Predictions of a model fitted to DFT for possibly hypothetical materials (not first-principles results)

ML-r2SCAN+rVV10 with HSE06 band edges gives CoGa(110) on a LaRhO3(100) substrate, lattice match 2 (remark: this method failed a lab check) an electron barrier height of 0.84 eV.
ML-DFT (r2SCAN) predicts that YAlTiO5 (space group C2/c) has a hole effective mass of 2.45 mₑ.
ML-DFT (r2SCAN) predicts that tetragonal Y-Pt compound Y9Pt10 (space group I4/m) has a heat of formation of -1.26 eV atom⁻¹.
ML-r2SCAN+rVV10 predicts that cubic tungsten telluride WTe (space group Fm-3m) has a B0 of 57 GPa.
ML-DFT (r2SCAN) gives monoclinic MgAl(HPO4)(PO4)·2H2O (space group P2_1) a hole effective mass of 11.1 mₑ.
ML-DFT (r2SCAN) gives monoclinic N2S3Sc4 (space group C2/m) a hole effective mass of 0.69 mₑ.
ML-r2SCAN+rVV10 with HSE06 band edges gives the ML MoSi2N4/ZrSiS interface (remark: this method failed a lab check) an electron barrier height of 1.26 eV.
ML-DFT (r2SCAN) predicts that melt-quenched amorphous Ge54S34Se12 (remark: a learned potential made the glass) has a low-frequency dielectric constant of 19.3.